Rough figures, taken from calculations and perturbed at random

approximate HSE06 run on diamond cubic silicon, As–Cl defect pair (As_Si–Cl_i) finished: trap level E_t − E_v (2+/0) = -0.28 eV
approximate HSE06 run on m-hafnium oxide, S–Sc defect pair (S_O–Sc_Hf) (remark: a level of S_O–Sc_Hf may be missing) finished: pair binding energy (S_O[2+] + Sc_Hf[−] ⇌ (S_O-Sc_Hf)[+], positive = bound) = 0.95 eV